Estimated by a model fitted to DFT

- fluorite CaF2, nearest-neighbor pair of an extra, interstitial Cl atom and a Zn atom occupying a Ca site: ML-HSE06 pair binding energy for a Fermi level at mid-gap 0.83 eV
- α-Al2O3, P on O's site next to interstitial O: ML-HSE06 binding energy (positive if they attract) (P_O(0) + O_i(0) → P_O–O_i(0)) 1.89 eV
- diamond (C), O replacing a C atom paired with a Na interstitial: ML-HSE06 complex binding energy with E_F at the conduction band's bottom 5.1 eV
- MgO (space group Fm-3m), Cl interstitial and Sc on the Mg sublattice on neighbouring sites: ML-HSE06 reaction energy gain for Sc_Mg(+1) + Cl_i(0) → Sc_Mg–Cl_i(+1) 0.22 eV
- 3C-SiC (space group F-43m), S at a site normally held by C adjacent to substitutional La on the C site: ML-predicted HSE06 energy lowering upon pairing, La_C(+2) + S_C(+2) → La_C–S_C(+4) -1.03 eV
- bulk hexagonal BN, nearest-neighbour configuration of As at a site normally held by B and one B atom in place of a host N atom: ML-estimated HSE06 association energy for As_B(0) + B_N(0) → As_B–B_N(0) 4.16 eV
- zinc-blende GaAs, vacancy of Ga next to interstitial Cl: surrogate HSE06 binding energy (positive if they attract) (v_Ga(-3) + Cl_i(+1) → v_Ga–Cl_i(-2)) 2.08 eV
- rutile TiO2 (space group P42/mnm), In on Ti's site next to Nb on Ti's site: estimated HSE06 pair binding energy for a Fermi level at mid-gap 0.05 eV
- Hf0.5Zr0.5O2 in hafnia's polar orthorhombic form, with Hf and Zr in alternate (001) planes, nearest-neighbor pair of Ti on the Hf site and Be at a Zr site: ML-predicted HSE06 binding energy with the Fermi level at the host's own trapped hole's level 0.26 eV
- zinc-blende InP, substitutional Be on the In site with Al on the In sublattice as its nearest neighbour: ML-HSE06 binding energy for Al_In(0) + Be_In(-1) → Al_In–Be_In(-1) -0.06 eV
- monoclinic HfO2 (space group P21/c), Cd on Hf's site next to interstitial N: estimated HSE06 pair binding energy for a Fermi level at mid-gap 0.61 eV
- monoclinic ZrO2, nearest-neighbour pair of Al on the Zr sublattice and Cd at a site normally held by Zr: ML-predicted HSE06 binding energy (positive if they attract) (Al_Zr(+1) + Cd_Zr(0) → Al_Zr–Cd_Zr(+1)) 1.34 eV
- diamond cubic Si (space group Fd-3m), Cl interstitial beside a Ge_Si substitution: surrogate HSE06 equilibrium binding energy at the conduction band's bottom -0.05 eV